{"compound": "CoMnTa2O8", "space_group": "P2_1/m, monoclinic", "system": "(10-1) surface", "method": "ML-r2SCAN+U", "γ_surf [J m⁻²]": 1.01}